# Learned estimates of DFT results for materials that may not exist (not first-principles results)

[ML-r2SCAN+U] Ba4GdZn3O12 (Cm): separation between the lowest conduction band and the next one of the same spin = 0.93 eV